compound & functional & remark & ΔV$_{th}$ [V] \\
\hline
amorphous SiO2/HfO2 with an oxide layer of 75% Mo and 25% Ba & ML-DFT-r2SCAN & a learned potential made the glass; this method failed a lab check; the HfO2 is largely crystalline & -0.675 \\
a-SiO$_2$/(Lu,Y)O$_x$/a-HfO$_2$ (Lu:Y = 50:50 in the interlayer) & ML-DFT-r2SCAN & a learned potential made the glass; this method failed a lab check; the HfO2 is largely crystalline & -0.312 \\
a-SiO$_2$/(Gd,Dy)O$_x$/a-HfO$_2$ (Gd:Dy = 75:25 in the interlayer) & ML-DFT-r2SCAN & a learned potential made the glass; this method failed a lab check; the HfO2 is largely crystalline & -0.433 \\
a-SiO$_2$/(B,Sc)O$_x$/a-HfO$_2$ (B:Sc = 75:25 in the interlayer) & ML-DFT-r2SCAN & a learned potential made the glass; this method failed a lab check; the HfO2 is largely crystalline & -0.187 \\
amorphous SiO2/HfO2 with an oxide layer of 50% Be and 50% V & ML-DFT-r2SCAN & a learned potential made the glass; this method failed a lab check; the HfO2 is largely crystalline & -0.007 \\
amorphous SiO2/HfO2 with an oxide layer of Sr, at 10.9×10¹⁴ cations/cm² & ML-DFT-r2SCAN & a learned potential made the glass; this method failed a lab check; the HfO2 is largely crystalline & -1.148 \\
a-SiO$_2$/(Ta,Y)O$_x$/a-HfO$_2$ (Ta:Y = 50:50 in the interlayer) & ML-DFT-r2SCAN & a learned potential made the glass; this method failed a lab check; the HfO2 is largely crystalline & -0.194 \\
a-SiO$_2$/(Nb,In)O$_x$/a-HfO$_2$ (Nb:In = 75:25 in the interlayer) & ML-DFT-r2SCAN & a learned potential made the glass; this method failed a lab check; the HfO2 is largely crystalline & -0.177 \\
a-SiO$_2$/AlO_x/a-HfO$_2$ (3.6×10¹⁴ Al atoms/cm² in the interlayer) & ML-DFT-r2SCAN & a learned potential made the glass; this method failed a lab check; the HfO2 is largely crystalline & 0.200 \\
a-SiO$_2$/(Li,Nb)O$_x$/a-HfO$_2$ (Li:Nb = 75:25 in the interlayer) & ML-DFT-r2SCAN & a learned potential made the glass; this method failed a lab check; the HfO2 is largely crystalline & -0.805 \\
a-SiO$_2$/(In,U)O$_x$/a-HfO$_2$ (In:U = 75:25 in the interlayer) & ML-DFT-r2SCAN & a learned potential made the glass; this method failed a lab check; the HfO2 is largely crystalline & -0.113 \\
amorphous SiO2/HfO2 with an oxide layer of Ti & ML-DFT-r2SCAN & a learned potential made the glass; this method failed a lab check; the HfO2 is largely crystalline & -0.090 \\
a-SiO$_2$/(Sn,Pr)O$_x$/a-HfO$_2$ (Sn:Pr = 75:25 in the interlayer) & ML-DFT-r2SCAN & a learned potential made the glass; this method failed a lab check; the HfO2 is largely crystalline & -0.182 \\
a-SiO$_2$/(La,Al)O$_x$/a-HfO$_2$ (La:Al = 75:25 in the interlayer) & ML-DFT-r2SCAN & a learned potential made the glass; this method failed a lab check; the HfO2 is largely crystalline & -0.507 \\
a-SiO$_2$/(Ag,W)O$_x$/a-HfO$_2$ (Ag:W = 50:50 in the interlayer) & ML-DFT-r2SCAN & a learned potential made the glass; this method failed a lab check; the HfO2 is largely crystalline & -0.679 \\
a-SiO$_2$/(La,Sm)O$_x$/a-HfO$_2$ (La:Sm = 75:25 in the interlayer) & ML-DFT-r2SCAN & a learned potential made the glass; this method failed a lab check; the HfO2 is largely crystalline & -0.613 \\